Estimated by a model fitted to DFT

Task: estimate the ML-predicted r²SCAN+rVV10 result for B1 MgO(100)/cubic Rb2Te(110).
Answer: interface separation energy 0.3 J/m²

Q: What does ML-predicted r²SCAN+rVV10 give for bct In(110)/hexagonal Pd2Ge(10-10)?
A: The interface separation energy is 2.46 J/m².

Q: What does ML-predicted r²SCAN+rVV10 give for monoclinic Cu2GeS3(010)/orthorhombic GdAlO3(100)?
A: The interface separation energy is 1.33 J/m².

Task: estimate the ML-predicted r²SCAN+rVV10 result for orthorhombic BaI2(100)/rhombohedral RbLaO2(10-14).
Answer: interface separation energy 0.31 J/m²

Task: estimate the ML-predicted r²SCAN+rVV10 result for Pm-3m HoMg(100) on P-4m2 InGaP2(001) [zincblende (100)] (remark: this method failed a lab check: work of separation).
Answer: interface separation energy 2.93 J/m²

Q: What does ML-predicted r²SCAN+rVV10 give for P6222 TaGe2(0001) on Fm-3m Xe(111) (remark: this method failed a lab check: work of separation)?
A: The interface separation energy is 0.29 J/m².

Q: What does ML-predicted r²SCAN+rVV10 give for monoclinic Co2Al9(001)/cubic PbS(110) (remark: this method failed a lab check: work of separation)?
A: The interface separation energy is 1.25 J/m².

Q: What does ML-predicted r²SCAN+rVV10 give for Fm-3m YH2(110) on Fm-3m Rb2PbCl6(110) (remark: this method failed a lab check: work of separation)?
A: The interface separation energy is 3.02 J/m².

Task: estimate the ML-predicted r²SCAN+rVV10 result for cubic Ir(111)/body-centered cubic V(111).
Answer: interface separation energy 6.13 J/m²

Q: What does ML-predicted r²SCAN+rVV10 give for monoclinic Ga2Se3(010)/tetragonal Si3Ge(112) [diamond structure (110)]?
A: The interface separation energy is 1.7 J/m².

Task: estimate the ML-predicted r²SCAN+rVV10 result for rhombohedral B13C2(0001)/tetragonal NdOBr(001) (remark: this method failed a lab check: work of separation).
Answer: interface separation energy 0.43 J/m²

Q: What does ML-predicted r²SCAN+rVV10 give for cubic Nb3Sn(110)/orthorhombic BiVO4(010) (remark: this method failed a lab check: work of separation)?
A: The interface separation energy is 2.59 J/m².